Approximate values: calculated results with some random noise added.

Our approximate r2SCAN+rVV10 with HSE06 band edges estimate of the barrier height Φ_Bn for tetragonal NbAs(001)/rhombohedral ZnSnO3(11-20) (remark: this method failed a lab check: a barrier's change between two metals on one substrate) is about -0.19 eV.
Turning to ZrSi2/AlGaAs2(001) (remark: this method failed a lab check: a barrier's change between two contacts on one III–V crystal; this method failed a lab check: a barrier's change between two nitrides or other such compounds on Si or Ge), the approximate r2SCAN with HSE06 band edges barrier height Φ_Bn amounts to 0.9 eV.
With approximate r2SCAN with HSE06 band edges, the barrier height Φ_Bn for Ta3Sn on AlGaN2(0001) (remark: this method failed its lab check) is about 0.7 eV.
Approximate r2SCAN with HSE06 band edges predicts the barrier height Φ_Bn for NbRh3/AlN(000-1) (remark: this method failed its lab check) to be about 1.84 eV.
Next is the Ti0.8Mg0.2O1.8/GaN interface (remark: a learned potential made the glass; this method failed a lab check: barrier for electrons), where approximate r2SCAN with hybrid band edges puts the electron barrier height at 0.4 eV.
Approximate r2SCAN+rVV10 with HSE06 band edges predicts the barrier height Φ_Bn for Al(001) on a cubic perovskite-type KMgF3(110) substrate to be about 2.4 eV.
[approximate r2SCAN with HSE06 band edges] The barrier height Φ_Bn for PtSn4 on β-Ga2O3(001) (remark: this method failed its lab check) is about 1.3 eV.
The approximate r2SCAN+rVV10 with HSE06 band edges value of the barrier height Φ_Bn for Sr(111) on an orthorhombic perovskite-type LaScO3(001) substrate is about 1.0 eV.
Approximate r2SCAN+rVV10 with HSE06 band edges barrier height Φ_Bn for Na(110) on a ZrO2(100) (polar orthorhombic hafnia type) substrate: 0.7 eV.
Using approximate r2SCAN with HSE06 band edges, we find that the barrier height Φ_Bn for TaNi2Ga/diamond(110) (remark: this method failed its lab check) is 4.3 eV.
For a system consisting of ScNi on 6H-SiC(000-1) (remark: this method failed its lab check), the approximate r2SCAN with HSE06 band edges barrier height Φ_Bn is 1.3 eV.
According to approximate r2SCAN+rVV10 with HSE06 band edges, the barrier height Φ_Bn for orthorhombic ZrPtGe(100)/perovskite KMgH3(100) (remark: this method failed a lab check: a barrier's change between two metals on one substrate) equals about 1.0 eV.
If approximate r2SCAN with HSE06 band edges is used for Ta5Si3/Si(111), with interfacial Pt (remark: this method failed its lab check), the resulting barrier height Φ_Bn is 1.1 eV.
Entry for fcc Al(100)/cubic CoO(100) (remark: this method failed a lab check: a barrier's change between two metals on one substrate): approximate r2SCAN+rVV10 with HSE06 band edges barrier height Φ_Bn = 1.68 eV.
The approximate r2SCAN with HSE06 band edges functional places the barrier height Φ_Bn for PdSn4/Ge(111) (remark: this method failed its lab check) at about 0.8 eV.
Here the barrier height Φ_Bn for B2 ErMg(100)/rock-salt MgO(100) (remark: this method failed a lab check: a barrier's change between two metals on one substrate; 4f levels left out) is given by approximate r2SCAN+rVV10 with HSE06 band edges as about 1.64 eV.
The approximate r2SCAN with HSE06 band edges barrier height Φ_Bn for ScNiGa2/diamond(110) (remark: this method failed its lab check) is about 4.11 eV.
With the approximate r2SCAN+rVV10 with HSE06 band edges functional, the barrier height Φ_Bn for Os(0001) on a Si3N4(10−10) (β-silicon nitride type) substrate works out to about 3.78 eV.
